The numbers that follow are not calculations or measurements: all are machine-learned estimates of what the specified method would give. Some random noise has been added.

For the attachment energy (one extra neutral interstitial joining a neutral cluster, positive if bound) of the complex formed when a single Co interstitial joins a complex of one vacancy and three B on adjoining lattice sites in silicon, surrogate HSE06 yields about 2.6 eV.
For SiGe, ordered as zinc blende (the real alloy is random) with one Cr atom in an interstitial position sitting right next to a single Pt interstitial, surrogate HSE06 gives the pair dissociation energy (energy needed to split the neutral pair into isolated neutral defects) as 1.14 eV.
For a defect pair in silicon with one Ti atom in place of a host Si atom next to Bi substituting for Si, we find the surrogate HSE06 neutral binding energy (referenced to the two isolated neutral defects, positive if pairing is favoured) to be about 1.28 eV.
For an interstitial Zr atom trapped by the dopant-decorated vacancy Bi2V in Ge (Fd-3m), we find the surrogate HSE06 sequential binding energy (energy with which the preformed neutral cluster holds one further neutral interstitial) to be 2.4 eV.
